# A fitted model's guesses for known or invented materials

According to ML-DFT-r2SCAN, Li3PO4 (I-42m) (remark: without LO-TO splitting) has a top optical phonon of 976 cm⁻¹.

At the ML-r2SCAN+rVV10 level, Na2O-SiO2-WO3 glass (molar ratio 29.9:50.6:19.5) (remark: a learned potential made the glass) shows a density of 3.29 g/cm³.

At the ML-DFT-r2SCAN level, Co3B on a Si(111) substrate, with segregated Se shows an interface energy of 0.54 J/m².

According to ML-DFT-r2SCAN, monoclinic Sc4CoNiSeS (Pm) has a bulk modulus of 91 GPa.

At the ML-DFT-r2SCAN level, a (100) slab of cubic Y3Th2Sn3 (Im-3m) shows a surface energy of 1.06 J/m².

According to ML-r2SCAN+rVV10 with HSE06 band edges, MoSi2N4 monolayer/NbC(100) (remark: this method failed a lab check) has an electron barrier of 0.05 eV.

At the ML-DFT-r2SCAN level, a SbV gate electrode on a-ZrO2, with 7 O/nm² at the interface (remark: a learned potential made the glass) shows a unrelaxed work of separation of 2.34 J/m².

At the ML-r2SCAN+rVV10 level, Ce(111) on CoSi(001) (FeSi structure) (remark: this method failed a lab check) shows a work of separation of 3.47 J/m².

At the ML-DFT-r2SCAN level, Sr3Ga2Fe6Co3Si5 (Immm) shows a bulk modulus of 79 GPa.

At the ML-r2SCAN+rVV10 level, the (100) surface of P2SiS4 (P42/m) shows an ionization potential of 6.15 eV.

According to ML-DFT-r2SCAN, Ti0.58Si0.42O1.13N0.58 glass (remark: a learned potential made the glass) has a static dielectric constant of 16.8.

According to ML-DFT-r2SCAN, tetragonal PrCoIn5 (P4/mmm) (remark: 4f levels left out) has a predicted band gap of 0.00 eV.

According to ML-DFT-r2SCAN, amorphous SiO2/HfO2 with an oxide layer of 75% Lu and 25% Y (remark: a learned potential made the glass; this method failed a lab check; the HfO2 is largely crystalline) has a threshold shift of -0.270 V.

According to ML-DFT-r2SCAN, the (103) surface of AgBe2GaSe4 (I-4) has a surface energy of 0.52 J/m².

At the ML-r2SCAN+rVV10 level, triclinic Sr6Pb3Se3S5O (P-1) shows a shear modulus of 27.1 GPa.

According to ML-DFT-r2SCAN, Sn0.83Zn0.17O1.83 glass (remark: a learned potential made the glass) has a static dielectric constant of 14.7.